Machine-learning estimates, not calculations

tetragonal MoO2(101) on top of Co2MnSi(110) | estimated r2SCAN+rVV10 | work of separation: 2.1 J/m2
LuPd(110) on top of KTaO3(110) | estimated r2SCAN+rVV10 (remark: this method failed a lab check: work of separation) | work of separation: 1.7 J/m2